Estimated by a model fitted to DFT

tantalum diboride (101̄1) on top of chromium (110) was studied in ML-predicted r²SCAN+rVV10, where its W_sep equals 4.65 J/m2.
Within ML-predicted r²SCAN+rVV10, IrGe (001) on top of Na₂PtO₂ (011) (remark: this method failed a lab check: work of separation) is found to have a W_sep of 0.95 J/m2.
P63/mmc Ti3SiC2(0001) on P4/mmm FePt(001) was studied in ML-predicted r²SCAN+rVV10, where its W_sep equals 5.83 J/m2.
tantalum diarsenide (201̄) on top of vanadium diboride (101̄2) was studied in ML-predicted r²SCAN+rVV10, where its W_sep equals 2.98 J/m2.